Estimates for ideal, clean interfaces

Within ML-predicted r²SCAN+rVV10, an InPS4(100) [I-4]/GeO2(100) [P42/mnm] junction is found to have a work of separation of 0.23 J/m².
a LiI(110) [Fm-3m]/GaSb(110) [F-43m] junction was studied in ML-predicted r²SCAN+rVV10, where its work of separation equals 0.54 J/m².
Within ML-predicted r²SCAN+rVV10, a Pt3Te4(0001) [R-3m]/PbTiO3(100) [P4mm] junction (remark: this method failed a lab check: work of separation) is found to have a work of separation of 0.44 J/m².
R-3m Bi(01-12) on Fm-3m NaBr(100) was studied in ML-predicted r²SCAN+rVV10 (remark: this method failed a lab check: work of separation), where its work of separation equals 0.2 J/m².
an YSi2(001) [I41/amd]/AgScO2(0001) [R-3m] junction was studied in ML-predicted r²SCAN+rVV10 (remark: this method failed a lab check: work of separation), where its work of separation equals 1.99 J/m².
Within ML-predicted r²SCAN+rVV10, P41212 SiO2(001) on P31c Ge3N4(10-10) is found to have a work of separation of 1.86 J/m².
Pnma NiSi(011) on I4/mmm Hf3Te2(001) was studied in ML-predicted r²SCAN+rVV10, where its work of separation equals 0.68 J/m².
Within ML-predicted r²SCAN+rVV10, P63/mmc Ti3AlC2(0001) on C2/m MnPS3(001) (remark: this method failed a lab check: work of separation) is found to have a work of separation of 3.26 J/m².
I4/mmm Pt2Si(100) on I4/mmm BaO2(001) was studied in ML-predicted r²SCAN+rVV10 (remark: this method failed a lab check: work of separation), where its work of separation equals 0.99 J/m².
a Ti2AlN(10-10) [P63/mmc]/Rb2HgO2(110) [I4/mmm] junction was studied in ML-predicted r²SCAN+rVV10 (remark: this method failed a lab check: work of separation), where its work of separation equals 1.56 J/m².
an AuSn4(001) [Ccce]/Nb3B4(001) [Immm] junction was studied in ML-predicted r²SCAN+rVV10, where its work of separation equals 2.67 J/m².
Within ML-predicted r²SCAN+rVV10, an AuZn(110) [Pm-3m]/Tm(10-10) [P63/mmc] junction is found to have a work of separation of 3.14 J/m².